Surrogate-model predictions

theta-aluminum oxide, complex formed by aluminum-site silicon and a copper interstitial defect (Si<sub>Al</sub>–Cu<sub>i</sub>)
functional: ML-HSE
remark: shallow levels aren't counted
charge-state transition level (2+/0) referenced to the VBM: 4.97 eV